Approximate values from a learned model for materials that may not exist (not simulated directly):

With ML-DFT (r2SCAN), we obtain for a dilute Al impurity in A15 Mo a solution energy relative to the elemental solute of -0.65 eV. With ML-r2SCAN+rVV10, we obtain for ScB12 (111) (Fm-3m)/KTaO3 (100) (Pm-3m) (remark: this method failed a lab check) a work of separation W_sep of 0.98 J/m2. With ML-DFT (r2SCAN), we obtain for MoV2C2 (Fddd) an estimated VBM–CBM gap of 0.00 eV. Calculations on monoclinic Y10Si2Te5S5 (C2/m) with ML-r2SCAN+rVV10 yield a G of 44.1 GPa. Calculations on S2PdO4 (I4/mmm) with ML-DFT (r2SCAN) yield an estimated VBM–CBM gap of 0.43 eV. Calculations on PdRh2La4 (R-3m) with ML-DFT (r2SCAN) yield a Drude plasma energy ħΩ_p of 3.56 eV. Calculations on amorphous Si39Y29Al18Sr14 oxide with ML-hybrid DFT (HSE06) (remark: a learned potential made the glass) yield an estimated electronic gap counting tail states of 5.54 eV. Calculations on Sr4SnTe5 (I4) with ML-r2SCAN+rVV10 yield a compression modulus of 35.4 GPa. Calculations on migration of the Y vacancy in orthorhombic Y7PdS5 (Cmcm) (path: the easiest) with ML-r2SCAN on a learned potential's paths yield a migration energy barrier of 1.46 eV. With ML-r2SCAN+rVV10 with HSE06 band edges, we obtain for monolayer MoSi2N4 contacted by Al (100) (remark: this method failed a lab check) a Schottky barrier to the conduction band of 0.65 eV. With an ML model of the study of adsorption in HSE06 (starting from r2SCAN's structures), we obtain for the tetragonal BaSrHf2O6 (101) surface (P4/mmm) an E_ad of H using HSE06 of 0.67 eV. Calculations on the RuZn3/Cd2SeTe (110) interface with ML-r2SCAN with HSE06 band edges (remark: this method failed a lab check) yield a Schottky barrier to the conduction band of -0.11 eV. Calculations on ErCu3Ga4O12 (Im-3) with ML-r2SCAN+U (remark: without LO-TO splitting) yield a highest-frequency Γ mode without LO–TO splitting of 696 cm-1. With ML-DFT (r2SCAN), we obtain for NbN on SiGe(001) an interface energy per unit area of 0.62 J/m2. With ML-r2SCAN+rVV10, we obtain for the orthorhombic ZnCl2 (110) surface (Ibam) an ionisation energy of 8.14 eV. With ML-DFT (r2SCAN), we obtain for rhombohedral ordered Ba0.5Ca0.5O (R-3m) an electronic dielectric permittivity ε_el (r2SCAN meta-GGA) of 3.83. With ML-r2SCAN with HSE06 band edges, we obtain for Pr on Ba's site in BaMo4O8(PO4)2 (I-42m) (remark: further charges may be stable; 4f levels left out) a (+/0) defect level above the top of the valence band of 1.88 eV. Calculations on In2O3 (0001) (corundum type) with an Al (111) overlayer with ML-r2SCAN+rVV10 with HSE06 band edges yield a Schottky barrier to the conduction band of -0.74 eV. With ML-DFT (r2SCAN), we obtain for a dilute Ru impurity in hexagonal V (P6_3/mmc) a solution energy relative to the elemental solute of -0.87 eV. With ML-DFT (r2SCAN), we obtain for the monoclinic C13H16O5 (11-1) surface (C2) an ionisation energy of 5.73 eV. Calculations on LuGaO3 (Pnma) with ML-r2SCANh (remark: without LO-TO splitting) yield a highest-frequency Γ mode without LO–TO splitting of 685 cm-1. With ML-r2SCAN+rVV10, we obtain for the monoclinic CrSi2GeSb2Te9 (001) surface (P2_1/c) (from the bulk band edges) an ionisation energy of 4.86 eV. With ML-DFT (r2SCAN), we obtain for the orthorhombic W3Be2B2 (015) surface (Immm) an E_vac − E_F of 4.85 eV. With ML-r2SCAN with HSE06 band edges, we obtain for an O vacancy (VO) in cubic SrSnO3 (Pm-3m) (in the growth that favours it most) (remark: further charges may be stable) a defect formation energy at mid-gap of -0.81 eV.